Estimated by a model fitted to DFT

{"compound": "Pm-3m FeNi3(100) on R-3m PtTe(0001)", "method": "ML-r2SCAN+rVV10", "work of separation [J/m²]": 2.16}